Machine-learning estimates for real and hypothetical materials (not simulated directly)

Within ML-r2SCAN + spin-orbit coupling, KNa(NH2)2 (Pnma) is found to have a valence spin splitting coefficient α of 0.0000 eV Å.
Within ML-r2SCAN, As3 Ga4 N1 (P-43m) is found to have a permittivity at 633 nm (ε1) of 11.0.
Within ML-r2SCAN, Ba2 Ge2 Mg1 O7 (P-421m) is found to have a largest clamped film e31f of 0.150 C/m².
Within ML-r2SCAN+rVV10, Cd(0001) on Ta-ended TaN(0001) (tungsten carbide structure) (remark: this method failed a lab check) is found to have a work of adhesion (at most twice the metal's surface energy) of 0.94 J/m².
Co6 Nb5 Sm3 (P6mm) was studied in ML-r2SCAN (remark: 4f moments left out), where its lead of parallel spins over the best other order equals -12 meV per magnetic atom.
Within ML-r2SCAN, Co1 Mn8 Ni1 Pt6 (P2/m) is found to have an interband ε2 (1 eV) of 25.9.
Within ML-r2SCAN+rVV10, orthorhombic Cu3Ge (001) on a trigonal BaSb2O6 (10-11) substrate is found to have a shortest distance across of 1.91 Å.
Within ML-r2SCAN, Al2 C2 Sr1 (I4/mcm) is found to have an electron Frohlich coupling of 0.73.
Within ML-r2SCAN+rVV10 shifted to the HSE06 gap, KYMgBr6 (P-31c) is found to have an onset of direct absorption at 10 per μm of 5.73 eV.
Within ML-r2SCAN, Ag1 Rh1 Sc2 (P-62m) is found to have a cohesive energy of 4.68 eV/atom.
Within ML-DD-r2SCANH with spin-orbit coupling, I5 Ir1 Sn2 (I4/mcm) is found to have an excess of the least direct gap over the band gap by DD-r2SCANH of 0.056 eV.
Within ML-r2SCAN, Cu1 Hf2 P1 (P21/m) is found to have a reflectance (650 nm) of 43.0 %.
Al2 Co1 Y6 (P-62m) was studied in ML-r2SCAN, where its interband ε2 (5 eV) equals 5.60.
Within ML-r2SCAN+rVV10, δ-NbN (100) on a bcc W (111) substrate is found to have a contact potential of -1.15 eV.
Within ML-HSE06, F2 Ge2 O7 Sc4 (P21/c) is found to have a predicted least direct gap of 3.98 eV.
Pb3 Ti1 (Pm-3m) was studied in ML-r2SCAN, where its vibrational free energy (50 K) equals 13.0 meV/atom.
Sr2GeTe3 (Immm) was studied in ML-r2SCAN shifted to the HSE06 gap, where its onset of direct absorption at 10 per μm equals 1.95 eV.
B5 Cr3 N3 Th1 Y4 (C2/m) was studied in ML-r2SCAN, where its largest atomic moment equals 1.72 μB.
Within ML-r2SCAN, titanium-iridium-cobalt-phosphorus amorphous alloy (37 at.% Ti, 22 at.% Ir, 3 at.% Co and 38 at.% P) (remark: a learned potential made the glass) is found to have a mean coordination of 10.6.
Within ML-r2SCAN, In1 Pt1 Th1 (P-62m) is found to have a mean interband ε2 from 800 to 2500 nm of 29.0.
Within ML-r2SCAN + spin-orbit coupling, Ca2 N3 Sb1 (P41) is found to have a conduction spin splitting of 0.0 meV.
amorphous Zr49C51 at 2.531 g/cm³ was studied in ML-r2SCAN+rVV10 (remark: a learned potential made the glass; the potential biases the coordination), where its mean coordination equals 5.4.
Cd1 Cr2 Se4 (C2/m) was studied in ML-r2SCAN shifted to the HSE06 gap, where its refractive index at long wavelengths equals 3.25.
Co1 Sn1 Zr1 (P-62m) was studied in ML-r2SCAN, where its elastic constant (C44) equals 98.7 GPa.
Within ML-r2SCAN, Rh4PtZn5 (P4/mmm) is found to have a reflectance (550 nm) of 51.5 %.
Within ML-r2SCAN+rVV10, K3ScSiAs2Se4S8 (Pmma) is found to have a Young's modulus of 24.9 GPa.
Ir1 La2 Rh1 (Amm2) was studied in ML-r2SCAN, where its Young's modulus equals 55 GPa.
ordered Bi2Te1.5Se1.5 (P-4m2) was studied in ML-r2SCAN+rVV10, where its distance to the next valence band equals 0.049 eV.
Ba1 Cl1 O4 Re1(110) surface (Pmn21) was studied in ML-r2SCAN, where its filled surface states above valence top equals 0.303 eV.
Mo (110) in contact with B-terminated ReB2 (0001) (rhenium diboride structure) was studied in ML-r2SCAN+rVV10, where its spacing equals 1.70 Å.
Within ML-r2SCAN, Cs2 F4 Ni1 (I4/mmm) is found to have a vibrational free energy (298 K) of -18 meV/atom.
Au5 Pd1 Sr8 (I-4) was studied in ML-r2SCAN, where its states at Fermi level with spin-orbit coupling equals 0.617 per eV per atom.